formula	space group	theory	result
(010)-oriented MnRuNiSn surface	Cm	ML-RPBE	ΔE_C (RPBE) 1.84 eV
Ni alloyed with Ca (T = 850 K)	-	ML-r²SCAN	grain boundary segregation free energy -1.59 eV